# Properties predicted by machine learning for materials that may not exist

With ML-r2SCAN+rVV10, we obtain for V<sub>La</sub>[0] in triclinic CuSc<sub>2</sub>LaBaS<sub>7</sub> (P1, no. 1) (lanthanum chemical potential at its upper limit) a defect formation enthalpy ΔH<sub>f</sub> of 8.38 eV.

With ML-r2SCAN meta-GGA, we obtain for V<sub>Ge</sub>[0] in orthorhombic AuGe<sub>2</sub> (Pnnm, no. 58) (germanium chemical potential at its upper limit) a defect formation enthalpy ΔH<sub>f</sub> of 0.78 eV.

Calculations on V<sub>Se</sub>[0] in trigonal Mg<sub>2</sub>Li<sub>4</sub>GeSe<sub>2</sub> (P-3m1, no. 164) (selenium chemical potential at its upper limit) with ML-r2SCAN meta-GGA yield a defect formation enthalpy ΔH<sub>f</sub> of 4.91 eV.

With ML-r2SCAN meta-GGA, we obtain for V<sub>Ga</sub>[0] in monoclinic GaInCa (C2/m, no. 12) (gallium chemical potential at its upper limit) a defect formation enthalpy ΔH<sub>f</sub> of 0.98 eV.

With ML-r2SCAN meta-GGA, we obtain for a neutral Fe vacancy in LaAu4Fe2 (I4/mmm) (Fe-rich) a defect formation enthalpy ΔH<sub>f</sub> of 0.27 eV.

With ML-r2SCAN+rVV10, we obtain for V<sub>Cd</sub>[0] in cubic Cd<sub>7</sub>CaTe<sub>8</sub> (F-43m, no. 216) (cadmium chemical potential at its upper limit) a defect formation enthalpy ΔH<sub>f</sub> of 2.93 eV.

With ML-r2SCAN+U, we obtain for a neutral Ni vacancy in NiMo2O7 (P21) (Ni-rich) a defect formation enthalpy ΔH<sub>f</sub> of 5.71 eV.

With ML-r2SCAN meta-GGA, we obtain for V<sub>Al</sub>[0] in orthorhombic AlGaP<sub>2</sub> (Pna2<sub>1</sub>, no. 33) (aluminum chemical potential at its upper limit) a defect formation enthalpy ΔH<sub>f</sub> of 5.35 eV.

With ML-r2SCAN meta-GGA, we obtain for V<sub>Sc</sub>[0] in hexagonal WScSi (P-62m, no. 189) (scandium chemical potential at its upper limit) a defect formation enthalpy ΔH<sub>f</sub> of 3.76 eV.

With ML-r2SCAN meta-GGA, we obtain for Vac<sub>N</sub>[0] in trigonal MoVN (P3m1, no. 156) (nitrogen chemical potential at its upper limit) a defect formation enthalpy ΔH<sub>f</sub> of 2.56 eV.

Calculations on V<sub>C</sub>[0] in rhombohedral TaFeC<sub>2</sub> (R-3m, no. 166) (carbon chemical potential at its upper limit) with ML-r2SCAN meta-GGA yield a defect formation enthalpy ΔH<sub>f</sub> of -0.27 eV.

With ML-r2SCAN meta-GGA, we obtain for a neutral Ir vacancy in IrSn4 (P3121) (Ir-rich) a defect formation enthalpy ΔH<sub>f</sub> of 2.58 eV.

With ML-r2SCAN meta-GGA, we obtain for V<sub>Co</sub>[0] in orthorhombic AlGa<sub>5</sub>Co<sub>6</sub> (Cmmm, no. 65) (cobalt chemical potential at its upper limit) a defect formation enthalpy ΔH<sub>f</sub> of 0.46 eV.

Calculations on a neutral Si vacancy in CaTeSiO5 (C2/c) (Si-rich) with ML-r2SCAN+U yield a defect formation enthalpy ΔH<sub>f</sub> of 11.15 eV.

Calculations on V<sub>Se</sub>[0] in rhombohedral CdHgSe<sub>2</sub> (R3m, no. 160) (selenium chemical potential at its upper limit) with ML-r2SCAN+rVV10 yield a defect formation enthalpy ΔH<sub>f</sub> of 1.61 eV.

Calculations on V<sub>Fe</sub>[0] in tetragonal Ca<sub>4</sub>Ge<sub>2</sub>Fe (I4<sub>1</sub>/amd, no. 141) (iron chemical potential at its upper limit) with ML-r2SCAN meta-GGA yield a defect formation enthalpy ΔH<sub>f</sub> of 0.34 eV.